monoclinic Ta6S(10-1)/fluorite-type PrH2(111) junction by ML-r2SCAN+rVV10 (remark: this method failed a lab check) → ideal work of separation 2.17 J m-2
Zn2Pt2Mn (space group P2/m) by ML-DFT (PBEsol) → intrinsic resistivity at 300 K 11.8 μΩ-cm
Cd6ZnBe2Mg3Te12 (space group I-4) by ML-r2SCAN+rVV10 → shear modulus μ 16.9 GPa
CoMnY2Si2 (112) (space group P-4m2) by ML-RPBE → DFT (RPBE) adsorption energy for S* -2.71 eV
non-crystalline HfO2–SiO2–Al2O3–MgO (50.5 mol% HfO2, 26.4 mol% SiO2, 9.9 mol% Al2O3, 13.2 mol% MgO) by ML-r2SCAN+rVV10 (remark: a learned potential made the glass) → formation energy -3.37 eV/atom
Al2NiBa2GeO8 (10-1) (space group P21/m) by ML-r2SCAN+U → ionization energy 4.87 eV
Ni(001) on SrO-ended SrTiO3(001) (cubic perovskite structure) by ML-r2SCAN+rVV10 with HSE06 band edges → Schottky barrier to the conduction band 0.80 eV
monolayer GaTe supported on Cd(0001) by ML-r2SCAN+rVV10 with HSE06 band edges (remark: this method failed a lab check) → Schottky barrier to the conduction band 0.36 eV